In place of calculations or measurements, all entries below give a machine-learned model's estimate of what the named method would yield. Some random noise has been added.

Question: For one O atom in an interstitial position immediately neighbouring a single Nb interstitial in silicon (remark: all defects neutral), what is the defect-defect binding energy in ML-estimated HSE06? Answer: 0.6 eV.
Based on ML-estimated HSE06, the incremental binding energy (separate cluster and interstitial minus the combined complex, all neutral) for the complex formed when an interstitial N atom joins the As3V cluster in germanium is estimated at 1.07 eV.
Estimated cumulative binding energy for a dopant-vacancy complex of composition SeSiV in Ge (remark: all defects neutral) (ML-estimated HSE06): 2.1 eV.
This section concerns interstitial H next to Bi on the Ge sublattice in Ge (Fd-3m), whose pair stabilization energy (energy saved by combining two neutral defects into a neutral complex) in ML-estimated HSE06 is about 0.33 eV.
For a system consisting of one Al atom in place of a host Si atom and a single Zr atom replacing Si in adjacent positions in the SiGe, ordered as zinc blende (the real alloy is random) lattice (remark: all defects neutral), the ML-estimated HSE06 pairwise binding energy is 0.55 eV.
This section concerns a single Na atom replacing Si and substitutional La on the Ge site side by side in SiGe (F-43m), whose pair binding strength (energy by which the neutral pair lies below its separate neutral constituents) in ML-estimated HSE06 is about 2.7 eV.
The defect-defect binding energy for substitutional Cr on the Ge site immediately neighbouring an extra Li atom between lattice sites in SiGe, ordered as zinc blende (the real alloy is random) (remark: all defects neutral), according to ML-estimated HSE06, is about 1.4 eV.
The entry for interstitial Pt held at the vacancy-centred SbV cluster in Ge (Fd-3m) records the ML-estimated HSE06 interstitial binding energy (relative to the existing neutral cluster and a distant neutral interstitial, positive if bound) as about 3.73 eV.
For reference, the ML-estimated HSE06 pair binding energy (energy of the isolated neutral defects minus that of the neutral pair) for Se on a host lattice site next to a single O interstitial in Ge is 0.79 eV.
The ML-estimated HSE06 data give the binding energy (drop in energy from two distant neutral defects to one neutral pair) for W occupying one Ge site directly beside substitutional vanadium in germanium as 1.5 eV.
Checked the ML-estimated HSE06 pair binding strength (energy by which the neutral pair lies below its separate neutral constituents) for Cr substituting for Si next to an extra Ta atom between lattice sites in Si and got 2.45 eV.
In this work, the pair binding energy (neutral charge states, negative if unbound) for SiGe (F-43m) containing O at a site normally held by Si and vanadium occupying one Ge site as nearest neighbours at the ML-estimated HSE06 level is about 2.84 eV.
The ML-estimated HSE06 prediction for the pairing energy (isolated neutral defects minus neutral pair, positive if bound) of one Ru atom in place of a host Si atom adjacent to one Se atom in place of a host Ge atom in SiGe (F-43m) is 1.7 eV.
